Estimates, from a fitted model

Q: What is the ML-estimated melting point T_m of tetragonal Si$_5$Mo$_3$ [P4/mmm]?
A: 2143 K.
The ML-estimated melting point of Mo$_3$Y is on the order of 2295 K.
Example 2.3. Mn0.2Pb0.8Se has an ML-estimated melting temperature of 1300 kelvins.
A: Gd0.92Eu0.08S1.01O0.015 has an ML-estimated melting point of 2261 kelvin.